Output of a DFT surrogate for known or invented materials (not first-principles results).

With ML-r²SCAN+rVV10, we obtain for tetragonal MgTa2O6(100) deposited on orthorhombic AlInN2(100) [wurtzite (11-20)] (remark: this method failed a lab check) an ideal work of separation of 1.96 J m⁻². Calculations on YTiN (011) (space group Immm, no. 71) with ML-RPBE yield a N adsorption energy (RPBE) of -2.52 eV.